Approximate values from a learned model (not first-principles results)

formula; symmetry; system; method; remark; result
Y5Bi2Sb2; Cmce; (100) surface; ML-r2SCAN+rVV10; -; surface energy per unit area 0.8 J/m^2
Sc3Zn5InCu3; R3m; (11-20) surface; ML-r2SCAN; -; work function Φ 4.1 eV
tungsten sulfoselenide; P6_3mc; Se(W) center; ML-DD-RSH-CAM; further charges may be stable; (+1/0) level relative to the valence band maximum 0.0 eV
La3Zn3In2; Cmcm; -; ML-r2SCAN; -; plasma frequency ω_p 2.1 eV
FeVO4; I41/amd; neutral V vacancy, V-rich; ML-r2SCAN; -; formation energy 11.8 eV
GdTi10FeSb5; Immm; -; ML-r2SCAN; -; plasma frequency ω_p 2.1 eV
CaZn; Cmcm; -; ML-r2SCAN; without LO-TO splitting; top zone-centre optical mode 183 cm^-1
PbTi2SnO6; R3m; (10-14) surface; an ML model of the study of adsorption in HSE06 (starting from r2SCAN's structures); -; DFT-HSE06 adsorption energy of atomic hydrogen 0.0 eV
ordered Hg0.5Mg1.5Pb; R-3m; (20-25) surface; ML-r2SCAN; -; work function Φ 3.9 eV
amorphous 33.6B2O3-54SiO2-6.6Li2O-5.8Al2O3 (mol%); -; -; ML-r2SCAN+rVV10; a learned potential made the glass; Young's modulus E 46 GPa
Pb3Sr2Se8; C2/m; Sr and Pb on each other's sites, charge: 0; ML-r2SCAN+rVV10; -; formation energy of a close antisite pair 0.3 eV
NaLiSnF6; P-31c; interstitial Li; ML-r2SCAN with HSE06 band edges; further charges may be stable; (+1/0) level relative to the valence band maximum 6.8 eV